Predictions of a model fitted to DFT (not first-principles results)

VZr2B2 (P4/mbm) was studied in ML-vdW-DF-cx, where its estimated VBM–CBM gap equals 0.00 eV.